crystal & symmetry & case & method & remark & result \\
\hline
Ge$_{25}$S$_{26}$Sb$_6$Te$_{43}$ glass & - & - & ML-r2SCAN with HSE06's shift & a learned potential made the glass; this method failed a lab check & predicted Tauc gap 0.84 eV \\
Ba0.5Pb0.5HfO3/KTaO3 on BaSn0.75Ti0.25O3(001) & - & - & an ML model of a dielectric-dependent hybrid+SOC & this method failed a lab check & hole barrier from the first layer into the second 0.47 eV \\
CaLaRh & No. 166 & - & ML-HSE & - & predicted band gap 0.00 eV \\
1T-TaSe$_2$/1L BiOBr contact & - & - & ML-r2SCAN+rVV10 & - & unrelaxed work of separation 0.23 J/m² \\
Pd$_{20}$Te$_7$(11$\bar{2}$0) on a NbRh$_3$(111) substrate & - & - & ML-r2SCAN+rVV10 & this method failed a lab check & work of separation 3.34 J/m² \\
Sc$_2$O$_2$(SO$_4$) & No. 15 & - & ML-r²SCAN & - & hole mass 2.90 m_e \\
YSe on Si(110), with segregated Ge & - & - & ML-r2SCAN with HSE06 band edges & this method failed a lab check & electron barrier 0.65 eV \\
MgBe2As2 & P-3m1 & - & ML-r2SCAN, quasi-harmonic to first order & - & mean linear thermal expansion at 300 K by r2SCAN 13.5 10⁻⁶/K \\
Al$_{0.83}$Zr$_{0.17}$O$_x$N$_y$ glass (N/(N+O) = 0.05) & - & - & ML-r2SCAN with HSE06's shift & a learned potential made the glass; this method failed a lab check & predicted Tauc gap 5.09 eV \\
CaLaGaMoO$_6$ & No. 7 & - & ML-r2SCAN+U & - & predicted band gap 1.52 eV \\
Lu$_2$ZnGe$_3$Bi$_2$O$_{13}$ & No. 2 & - & ML-r²SCAN & - & mean lattice thermal conductivity with one isotope of each element at 300 K by the Boltzmann equation in r2SCAN 1.75 W/(m K) \\
ZnBe$_4$Te$_5$ & No. 4 & - & ML-r2SCAN+rVV10 & - & predicted band gap 2.44 eV \\
K$_2$Ge$_4$O$_7$ & No. 164 & (01$\bar{1}$4) face & ML-r²SCAN & - & ionization potential 4.77 eV \\
Mn$_2$Co$_5$SiB$_2$ & No. 127 & - & ML-r²SCAN & - & resistivity at 300 K 35.4 μΩ cm \\
interface of PbHfO$_3$ with KTaO$_3$ on a (001) LaScO$_3$ substrate & - & - & an ML model of a dielectric-dependent hybrid+SOC & this method failed a lab check & electron barrier from the first layer into the second -0.52 eV \\
Ge$_3$MnBr$_8$ & No. 166 & - & ML-r2SCAN+rVV10 & - & energy of formation -0.73 eV per atom \\
interface of In$_{0.25}$Al$_{0.125}$Ga$_{0.625}$As with GaAs on a (110) GaAs substrate & - & - & ML-HSE06+SOC & this method failed a lab check & hole barrier from the first layer into the second 0.07 eV \\
NpTeO$_6$ & No. 148 & - & ML-r²SCAN & - & mean electron mass 1.35 electron masses \\
luzonite-type In$_{0.25}$Ga$_{0.75}$As & - & (310) face & ML-r2SCAN+rVV10 & - & surface energy 0.97 J/m² \\
Si$_{0.56}$P$_{0.21}$Zn$_{0.15}$Y$_{0.08}$O$_{1.915}$ glass & - & - & ML-r2SCAN+rVV10 & a learned potential made the glass & density 2.80 g/cm³ \\
Ni(100)/1L MoSe$_2$ contact & - & - & ML-r2SCAN+rVV10 & - & unrelaxed work of separation 1.44 J/m² \\
Cu4Ga3 & R3m & (11-20) surface & an ML model of the study of adsorption in HSE06 (starting from r2SCAN's structures) & - & adsorption energy of NH3 by HSE06 -0.62 eV \\
TiSn$_3$Sb$_5$ & No. 218 & - & ML-r²SCAN & - & shear modulus 20.1 GPa \\
HfSn$_2$S$_4$ & No. 12 & - & ML-r2SCAN and r2SCAN+rVV10 & - & static permittivity 29.2 \\